* interface of AlGaAs (Al content 50%) with AlGaAs (Al content 18.75%) on ZnSe0.9375Te0.0625(110): ML-HSE06 + SOC (remark: this method failed a lab check) CBO (Al0.1875Ga0.8125As − Al0.5Ga0.5As) -0.29 eV
* AlSb/In0.5Al0.4375Ga0.0625As on AlSb(110): ML-HSE06 + SOC (remark: this method failed a lab check) CBO (In0.5Al0.4375Ga0.0625As − AlSb) -1.18 eV